# Surrogate-model predictions (not simulated directly)

| compound | space group | method | remark | highest optical phonon frequency at Γ [1/cm] |
|---|---|---|---|---|
| YCdAsSe | C2/m | ML-r²SCAN+rVV10 | without LO-TO splitting | 221 |